These calculated values have been blurred a little, so none is exact.

We report the approximate r2SCAN lowest site segregation energy ΔE_seg for Na in Mo at 550 K as -1.3 eV.
The table lists the approximate r2SCAN lowest site segregation energy ΔE_seg for Zn in Al at 850 K as about -0.08 eV.
Within the approximate r2SCAN approximation, the lowest site segregation energy ΔE_seg for Ru in Ti at 400 K takes the value about -0.8 eV.
For a system consisting of the Hf impurity in Pd at T = 900 K, the approximate r2SCAN lowest site segregation energy ΔE_seg is about -0.25 eV.
Entry for the Al impurity in Ti at T = 800 K: approximate r2SCAN lowest site segregation energy ΔE_seg = about -0.43 eV.
With the approximate r2SCAN functional, the lowest site segregation energy ΔE_seg for the vanadium impurity in Cu at T = 450 K works out to -0.3 eV.
In the approximate r2SCAN description of the Zn impurity in W at T = 750 K, the lowest site segregation energy ΔE_seg is about -1.39 eV.
Turning to the Br impurity in Ni at T = 500 K, the approximate r2SCAN lowest site segregation energy ΔE_seg amounts to about -1.1 eV.
Evaluating the lowest site segregation energy ΔE_seg for the Cd impurity in Al at T = 500 K with approximate r2SCAN gives -0.50 eV.
The approximate r2SCAN prediction for the lowest site segregation energy ΔE_seg of Si in Ag at 550 K is about -1.00 eV.
For reference, the approximate r2SCAN lowest site segregation energy ΔE_seg for the Hg impurity in Ru at T = 600 K is -1.2 eV.
Q: What is the approximate r2SCAN lowest site segregation energy ΔE_seg for the Cd impurity in Au at T = 850 K? A: -0.6 eV.
Question: For Au in Ta at 650 K, what is the lowest site segregation energy ΔE_seg in approximate r2SCAN? Answer: about -0.20 eV.
Turning to the Os impurity in Ag at T = 450 K, the approximate r2SCAN lowest site segregation energy ΔE_seg amounts to -0.1 eV.
For the lowest site segregation energy ΔE_seg for the Y impurity in Rh at T = 850 K, the approximate r2SCAN value is -1.5 eV.
Approximate r2SCAN puts the lowest site segregation energy ΔE_seg for In in Al at 700 K at -0.66 eV.
The approximate r2SCAN number for the lowest site segregation energy ΔE_seg of the Ge impurity in Cu at T = 750 K is about -0.53 eV.
If you need the lowest site segregation energy ΔE_seg for the H impurity in Ru at T = 850 K, approximate r2SCAN gives -0.44 eV.
